Surrogate-model predictions for known or invented materials (not calculations).

Q: What does ML-HSE06 give for Fe on Ca's site in Ca3SnO in Pm-3m (remark: further charges may be stable)?
A: The (1+/0) charge transition level below the CBM is 0.43 eV.

Task: estimate the ML-HSE06 result for interstitial In in BIn3S4 in Cc (remark: further charges may be stable).
Answer: (1+/0) charge transition level below the CBM 0.07 eV

Task: estimate the ML-r2SCAN with HSE06 band edges result for P on the Si site in Os<sub>2</sub>Si<sub>3</sub> in Pbcn (remark: further charges may be stable).
Answer: (1+/0) charge transition level below the CBM 0.00 eV

Task: estimate the ML-DD-RSH-CAM result for Sr on the Ag site in Ag<sub>2</sub>SO<sub>3</sub> in P2<sub>1</sub>/c (remark: further charges may be stable).
Answer: (1+/0) charge transition level below the CBM 1.35 eV

Task: estimate the ML-r2SCAN with HSE06 band edges result for La on Hg's site in Cu2HgGeSeS3 in Cm (remark: further charges may be stable).
Answer: (1+/0) charge transition level below the CBM 0.00 eV

Q: What does ML-HSE06 give for Pm on Sr's site in Sr3Hf2O7 in I4/mmm (remark: further charges may be stable; 4f levels left out)?
A: The (1+/0) charge transition level below the CBM is 0.12 eV.

Task: estimate the ML-HSE06 result for Al on the Si site in ZrSiO<sub>4</sub> in I4<sub>1</sub>/a (remark: further charges may be stable).
Answer: (1+/0) charge transition level below the CBM 5.52 eV

Q: What does ML-HSE06 give for interstitial F in InF<sub>3</sub> in P-3c1 (remark: further charges may be stable)?
A: The (1+/0) charge transition level below the CBM is 5.10 eV.

Q: What does ML-HSE06 give for Sb on the Mo site in Mo<sub>2</sub>O<sub>11</sub>P<sub>2</sub> in Pnma (remark: further charges may be stable)?
A: The (1+/0) charge transition level below the CBM is 2.48 eV.

Task: estimate the ML-DD-RSH-CAM result for Sr on the Ag site in GaInCuAgTe<sub>4</sub> in I-4 (remark: further charges may be stable).
Answer: (1+/0) charge transition level below the CBM 0.02 eV

Task: estimate the ML-r2SCAN with HSE06 band edges result for interstitial Cu in BN in P63mc (remark: further charges may be stable).
Answer: (1+/0) charge transition level below the CBM 1.58 eV

Task: estimate the ML-DD-RSH-CAM result for Cl on the Se site in ullmannite-type IrBiSe (remark: further charges may be stable).
Answer: (1+/0) charge transition level below the CBM 0.00 eV

Q: What does ML-r2SCAN with HSE06 band edges give for Ga on the Si site in CdSiP<sub>2</sub> chalcopyrite (remark: further charges may be stable)?
A: The (1+/0) charge transition level below the CBM is 1.89 eV.

Task: estimate the ML-HSE06 result for Ca on the Cd site in Cd<sub>2</sub>TeSe in P3m1 (remark: further charges may be stable).
Answer: (1+/0) charge transition level below the CBM 1.29 eV

Q: What does ML-r2SCAN with HSE06 band edges give for As on the Cr site in CrHg<sub>3</sub>O<sub>6</sub> in P-1 (remark: further charges may be stable)?
A: The (1+/0) charge transition level below the CBM is 1.87 eV.

Q: What does ML-r2SCAN+rVV10 with HSE06 band edges give for interstitial Se in Sr<sub>3</sub>TeSe<sub>2</sub> in Cc (remark: further charges may be stable)?
A: The (1+/0) charge transition level below the CBM is 2.60 eV.

Q: What does ML-r2SCAN with HSE06 band edges give for Si on the Ga site in GaCdON in Pca2<sub>1</sub> (remark: further charges may be stable)?
A: The (1+/0) charge transition level below the CBM is 0.01 eV.

Task: estimate the ML-DD-RSH-CAM result for interstitial La in LaOF in P4/nmm (remark: further charges may be stable).
Answer: (1+/0) charge transition level below the CBM 1.88 eV

Task: estimate the ML-DD-RSH-CAM result for N on the O site in Au<sub>2</sub>Ra<sub>4</sub>BaO<sub>8</sub> in I4/mmm (remark: further charges may be stable).
Answer: (1+/0) charge transition level below the CBM 2.10 eV

Q: What does ML-r2SCAN+rVV10 with HSE06 band edges give for Se on the P site in GaSr<sub>2</sub>SiP in P2<sub>1</sub>/m (remark: further charges may be stable)?
A: The (1+/0) charge transition level below the CBM is 0.00 eV.

Task: estimate the ML-HSE06 result for Cl on O's site in K2CO3 in C2/c (remark: further charges may be stable).
Answer: (1+/0) charge transition level below the CBM 2.98 eV

Q: What does ML-HSE06 give for Pt on the O site in ZnSr<sub>2</sub>O<sub>3</sub> in Pnma (remark: further charges may be stable)?
A: The (1+/0) charge transition level below the CBM is 2.40 eV.

Task: estimate the ML-DD-RSH-CAM result for a Bi vacancy defect in Bi<sub>8</sub>Hg<sub>3</sub>CdBa<sub>2</sub>Rb<sub>6</sub> in Cmcm (remark: further charges may be stable).
Answer: (1+/0) charge transition level below the CBM 0.20 eV